Estimates, from a fitted model

# ML-estimated heat of formation [eV/atom]; ML-estimated bulk modulus K [gigapascals]; ML-estimated thermal conductivity [W/(m K)]
BaP is -1.18 37.3 1.8
Gd3SeClO3 is -3.39 91 2.3
In3Se7 is -0.45 24.4 0.79
NaFeP4 is -0.42 63 5.5
AsNF2 is -1.10 12.1 1.9
BIr0.11Pb0.89 is 0.16 90 12
Be13Nb is -0.16 134 60
Zr3O4 is -3.23 187 11
Rb2Ni6Bi7 is -0.12 38.4 12
Li3Pb2 is -0.34 29.2 20
thallium trichloride (TlCl3) is -0.82 12.9 0.77
Sc2SO6 is -2.91 119 6.8
Ba3TaAs2P6 is -0.89 47.7 1.2
LiCdN is -0.21 100 9
TmSiCo is -0.77 121 7.2
BiBr3ICl is -0.55 11.1 0.39